Machine-learning estimates, not calculations

Within ML-r2SCAN meta-GGA, diffusion of Te-site F via Te vacancies in CdTe (+3 charge state) is found to have a migration barrier of 1.14 eV.
Interstitial Sb diffusion in bixbyite Sc2O3 (space group Ia-3, No. 206) (+1 charge state) was studied in ML-estimated r2SCAN meta-GGA, where its migration barrier equals 1.28 eV.
Within surrogate HSE06 hybrid DFT, interstitial Ba diffusion in 3C-SiC (space group F-43m, No. 216) (+2 charge state) is found to have a migration barrier of 2.29 eV.